# Properties predicted by machine learning for real and hypothetical materials (not simulated directly)

ML-r²SCAN+rVV10 with HSE06 band edges run on ML PdSe2 supported on Co (0001) (remark: this method failed a lab check) finished: Schottky barrier Φn = 1.05 eV
ML-r²SCAN+U run on CoYbCsO3 in Cmcm, #63, (010)-oriented surface finished: surface energy γ = 0.27 J m⁻²
ML-r2SCAN run on Rh3B4 in Immm, #71 finished: estimated Eg = 0.00 eV
ML-r²SCAN and r²SCAN+rVV10 run on PbK3Br5 in Pnma, #62 finished: electronic contribution to the dielectric constant = 3.21
ML-r2SCAN run on ScSi2NiSnGe2Pt in Pnma, #62 finished: ħω_p = 3.64 eV
ML-r2SCAN run on BiCsS2 in C2/c, #15, 300 K finished: isotopically pure lattice thermal conductivity = 0.54 W m-1 K-1
ML-HSE06 on a learned potential's paths run on TaTiGaO6 in P42nm, #102, migration of the Ga vacancy, ion charge: 2, path: the easiest finished: migration energy = 1.91 eV
ML-r2SCAN run on Pd6MoLuSrIO11 in P21/m, #11 finished: ħω_p = 1.25 eV
ML-r²SCAN with HSE06 band edges run on AlGaSb2 (110)–GdB6 interface (remark: this method failed a lab check; 4f levels left out) finished: Schottky barrier Φn = 0.38 eV
ML-r²SCAN+rVV10 run on Na9Y2As3PtSe13 in P-1 finished: electron band mass = 0.75 m_0
ML-r²SCAN+rVV10 run on amorphous Ge69In9Te22 (remark: a learned potential made the glass) finished: density = 5.53 g/cm3
ML-r²SCAN+rVV10 run on Y2ScTe in Amm2 finished: estimated Eg = 0.00 eV
ML-r2SCAN run on Ta in Im-3m, #229, dilute Mo impurity finished: solution energy E_sol (elemental solute reference) = -0.34 eV
ML-r2SCAN run on Y3CBa2 in Fddd, #70 finished: formation energy from the elements = -0.09 eV/atom
ML-r2SCAN run on amorphous Se56La24Y20 oxynitride with 36% N (remark: a learned potential made the glass) finished: estimated bandgap with tail states = 2.54 eV
ML-r²SCAN+rVV10 run on orthorhombic NiSi (001)/cubic SrSe (100) junction (remark: this method failed a lab check) finished: work of separation = 0.83 J m⁻²